Machine-learning estimates, not calculations

Formula  Theory  Remark  Ideal work of separation [J m⁻²]
P6/mmm YGa2(11-20) on top of Fm-3m sodium selenide (111)  ML-r²SCAN+rVV10  this method failed a lab check: work of separation  0.7
Fm-3m aluminum(100) on top of R-3m LiPb(10-11)  ML-r²SCAN+rVV10  -  1.1
P63/mmc boron nitride (0001) on top of Fm-3m sodium iodide (100)  ML-r²SCAN+rVV10  -  0.2
Pnma Sb2S3(101) on R-3m CaCN2(01-12)  ML-r²SCAN+rVV10  -  0.4